Estimated by a model fitted to DFT

We ran surrogate HSE06 on C in place of one Si atom next to Y substituting for Si in β-Si3N4 and found that its neutral-state association energy is 1.55 eV. We ran ML-predicted r2SCAN on Be in interstitial configuration with charge 0 in GaP in F-43m (zinc-blende) and found that its migration barrier is 0.86 eV. We ran estimated HSE06 on the Na_Zr-Ni_i pair in monoclinic ZrO2 in P21/c (remark: shallow levels aren't counted) and found that its -2/-3 ionization level above the VBM is 3.92 eV. We ran ML-HSE06 on the F_O-Sn_Al complex in θ-Al2O3 and found that its Fermi-level-dependent binding energy at mid-gap is -0.76 eV.